{"formula": "a-Si13As54Se33 (at.%)", "xc": "an ML model of a learned potential", "density ρ [g/cc]": 3.94}
{"formula": "a-Ge33Si10Se57 (at.%)", "xc": "an ML model of a learned potential", "density ρ [g/cc]": 4.19}
{"formula": "amorphous Ge12S4Si84", "xc": "an ML model of a learned potential", "density ρ [g/cc]": 3.80}
{"formula": "a-MgO–Al2O3–SiO2 (78 mol% MgO, 9.9 mol% Al2O3, 12.1 mol% SiO2)", "xc": "an ML model of a learned potential", "density ρ [g/cc]": 2.87}